Output of a DFT surrogate for real and hypothetical materials.

[ML-r2SCAN+rVV10] PrClF2 (Pnma): average electron effective mass = 2.49 m_0
[ML-r2SCAN+rVV10 with HSE06 band edges] Au(110) (Fm-3m) on a CaMg2As2(0001) (P-3m1) substrate (remark: this method failed a lab check): barrier height Φ_Bn = 1.16 eV
[ML-r2SCAN+rVV10] Sc2WO6 (P42/mnm): estimated energy band gap = 2.89 eV
[ML-r2SCAN+rVV10] bilayer InTeBr (remark: this method failed a lab check): work of separation = 0.203 J/m2